Surrogate-model predictions

{"formula": "wurtzite gallium(III) nitride", "sg": "P6₃mc, no. 186", "case": "Na incorporated on the Ga sublattice complexed with the Ga self-interstitial", "xc": "ML-HSE06", "E_bind for Fermi level at the conduction band minimum (positive = bound) [eV]": 2.44}
{"formula": "diamond cubic Si", "sg": "Fd-3m", "case": "Pd on Si's site next to Zn on Si's site", "xc": "surrogate HSE06", "E_bind for (Pd_Si-Zn_Si)⁰ from Pd_Si⁺¹ + Zn_Si⁻¹ (positive = bound) [eV]": 1.93}
{"formula": "zinc blende gallium(III) phosphide", "case": "F incorporated on the P sublattice complexed with Mo incorporated on the Ga sublattice", "xc": "ML-estimated HSE06", "remark": "shallow levels aren't counted", "E(0/+1) - E_VBM [eV]": 1.27}
{"formula": "3C-SiC", "sg": "F-43m", "case": "Be on C's site next to interstitial Mn", "xc": "estimated HSE06", "E_bind for neutral pair from neutral constituents (positive = bound) [eV]": 3.87}